Machine-learning estimates, not calculations

## argutite (GeO2), complex of substitutional B on the Ge sublattice and an Y atom occupying a Ge site
surrogate HSE06 results
remark: shallow levels aren't counted
(-1/-2) level measured from the valence band maximum: 1.55 eV